Approximate values: calculated results with some random noise added.

The value we adopt for the approximate r2SCAN with HSE06 band edges p-type Schottky barrier height of a Re/ZnTe(001) Schottky contact (remark: this method failed a lab check: a barrier's change between two contacts on one III–V crystal; this method failed a lab check: a barrier's change between two nitrides or other such compounds on Si or Ge) is about -0.02 eV.
The p-type Schottky barrier height obtained with approximate r2SCAN with HSE06 band edges for a VNi3/O-terminated diamond(111) Schottky contact (remark: this method failed its lab check) is about 1.92 eV.
For a Zr2Si/Si(110) Schottky contact, with interfacial Ir (remark: this method failed its lab check), the approximate r2SCAN with HSE06 band edges p-type Schottky barrier height is about 0.91 eV.
The approximate r2SCAN+rVV10 with HSE06 band edges p-type Schottky barrier height for an orthorhombic YGe(010)/monoclinic Te2O5(001) Schottky contact (remark: this method failed a lab check: a barrier's change between two metals on one substrate) is about 2.57 eV.
With approximate r2SCAN with HSE06 band edges, the p-type Schottky barrier height for amorphous HfO2 covered by crystalline Ta3Be (remark: a learned potential made the glass; doubtful) is about 4.4 eV.
With the approximate r2SCAN with HSE06 band edges functional, the p-type Schottky barrier height for Er3Si5 on InAlP2(001) (remark: this method failed a lab check: a barrier's change between two contacts on one III–V crystal; this method failed a lab check: a barrier's change between two nitrides or other such compounds on Si or Ge; 4f levels left out) works out to about 1.08 eV.
